- interface between crystalline VN and HfO2: ML-DFT (r2SCAN) (remark: a learned potential made the glass) unrelaxed work of separation 1.80 J/m²
- interface between crystalline V3HfC4 and ZrO2: ML-DFT (r2SCAN) (remark: a learned potential made the glass) unrelaxed work of separation 1.71 J/m²
- interface between largely disordered OsV and Al2O3, interfacial oxygen 4.5 nm⁻²: ML-DFT (r2SCAN) (remark: a learned potential made the glass) unrelaxed work of separation 2.39 J/m²
- interface between Ag3Zn and HfSiO4, interfacial oxygen 4.5 nm⁻²: ML-DFT (r2SCAN) (remark: a learned potential made the glass) unrelaxed work of separation 2.11 J/m²
- interface between Ir3Pb and HfSiO4: ML-DFT (r2SCAN) (remark: a learned potential made the glass) unrelaxed work of separation 0.28 J/m²
- interface between crystalline NbAl and Al2O3, interfacial oxygen 7 nm⁻²: ML-DFT (r2SCAN) (remark: a learned potential made the glass) unrelaxed work of separation 2.06 J/m²
- interface between Nb3Mn and HfO2: ML-DFT (r2SCAN) (remark: a learned potential made the glass) unrelaxed work of separation 3.03 J/m²
- interface between crystalline Hf3Sr and ZrO2, interfacial oxygen 2 nm⁻²: ML-DFT (r2SCAN) (remark: a learned potential made the glass) unrelaxed work of separation 4.23 J/m²
- Tc3Co on amorphous ZrO2: ML-DFT (r2SCAN) (remark: a learned potential made the glass) unrelaxed work of separation 2.64 J/m²
- interface between VSc and SiO2: ML-DFT (r2SCAN) (remark: a learned potential made the glass) unrelaxed work of separation 3.41 J/m²
- AuMn on amorphous Al2O3: ML-DFT (r2SCAN) (remark: a learned potential made the glass) unrelaxed work of separation 0.66 J/m²
- LaAl on amorphous HfO2 with 4.5 O/nm² between them: ML-DFT (r2SCAN) (remark: a learned potential made the glass) unrelaxed work of separation 3.16 J/m²
- interface between SiSb and HfSiO4: ML-DFT (r2SCAN) (remark: a learned potential made the glass) unrelaxed work of separation 0.55 J/m²
- interface between crystalline MoW and ZrO2: ML-DFT (r2SCAN) (remark: a learned potential made the glass) unrelaxed work of separation 2.82 J/m²
- HfRh on amorphous SiO2: ML-DFT (r2SCAN) (remark: a learned potential made the glass) unrelaxed work of separation 2.16 J/m²
- interface between largely disordered MoTl and HfO2: ML-DFT (r2SCAN) (remark: a learned potential made the glass) unrelaxed work of separation 0.85 J/m²